Output of a DFT surrogate for materials that may not exist:

compound & symmetry & functional & formation energy [eV per atom] \\
\hline
F$_{3}$O$_{3}$Ta$_{2}$ & I2$_{1}$3, cubic & ML-r2SCAN & -3.2 \\
La$_{5}$NaTe$_{8}$ & I$\bar{4}$, tetragonal & ML-r2SCAN & -1.8 \\
GdNi$_{3}$O$_{6}$ & C2/m, monoclinic & ML-r2SCAN+U & -1.6 \\
HfPa2H4I4Cl3 & P4/mmm & ML-r2SCAN+rVV10 & -1.2 \\